Output of a DFT surrogate for known or invented materials (not simulated directly):

With ML-r²SCAN+rVV10, we obtain for glassy Sn-Al-Zn-O (cation ratio Sn:Al:Zn = 39:37:24) (remark: a learned potential made the glass) a dens. of 5.3 g/cm^3. With ML-r²SCAN+rVV10, we obtain for glassy In-Ti-O (cation ratio In:Ti = 55:45) (remark: a learned potential made the glass) a dens. of 5.6 g/cm^3.